Calculated results with some random noise added

Calculations on Be on Al's site next to Ti on Al's site in wurtzite AlN in P63mc with approximate DFT-HSE06 yield an E_b (Be_Al′ + Ti_Al• -> (Be_Al–Ti_Al)×, energy released on pairing) of 0.44 eV.